Formula & Symmetry & Case & Theory & Remark & Result \\
\hline
Li$_3$Ag$_{14}$CaBr$_{18}$ & P31m & - & ML-DD-RSH-CAM with spin-orbit coupling & - & estimated band gap 1.9 eV \\
CaHf$_2$N$_3$ & P-3m1 & neutral missing nitrogen atom, N-rich chemical potentials & ML-r2SCAN & - & defect formation energy 4.2 eV \\
Ba$_3$Sm$_6$Si$_2$O$_{16}$ & P1 & (011) slab & ML-r2SCAN & - & surface energy 1.1 J/m^2 \\
ZnCr$_3$WO$_8$ & Fd-3m & (110) slab, from the bulk band edges & ML-HSE06 & - & VBM depth below vacuum 6.0 eV \\
strontium dioxide & C2/c & - & ML-GW (G0W0 from r²SCAN) & - & estimated band gap 6.4 eV \\
Lu$_3$MnFeO$_7$ & P6$_3$ & - & ML-r2SCAN & - & electron band mass 13 m0 \\
gadolinium orthotantalate & C2/c & vacancy-mediated oxygen self-diffusion, ion charge: -2, path: the easiest & ML-r²SCAN on a learned potential's paths & - & migration energy barrier 0.7 eV \\
In0.5Ga0.5As0.9375Sb0.0625/Al0.4375Ga0.5625Sb on InP(001) & - & - & ML-HSE06 with spin–orbit coupling & this method failed a lab check & conduction band lineup (Al$_{0.4375}$Ga$_{0.5625}$Sb measured from In$_{0.5}$Ga$_{0.5}$As$_{0.9375}$Sb$_{0.0625}$) 0.9 eV \\
C10H10Cl2AuN2 & P2_1/c & - & ML-r²SCAN+rVV10 & - & electron band mass 5 m0 \\
KTe2O6 & Fd-3m & - & ML-r2SCAN & - & plasma frequency ω$_p$ 2.2 eV \\
amorphous Al41Sc32Hf27 oxynitride with 37% N & - & - & ML-r²SCAN+rVV10 & a learned potential made the glass & mass density 5.5 g cm⁻³ \\
Bi(0001)/BaO(001) & - & - & ML-r²SCAN+rVV10 & this method failed a lab check & W$_{sep}$ 0.4 J/m^2 \\